Estimated by a model fitted to DFT

With ML-predicted r2SCAN+rVV10, we obtain for Pnma Cr3C2(001) on F-43m SiC(100) (remark: this method failed a lab check: work of separation) a work of interfacial separation of 5.4 J/m².